# Approximate values from a learned model for real and hypothetical materials (not first-principles results)

According to ML-r2SCANh, BaCrHfO6 (P-421m) has a predicted band gap with SOC of 2.7 eV.
According to ML-DFT-HSE06, C6H14N8S4 (P21/c) has a predicted band gap with SOC of 4.2 eV.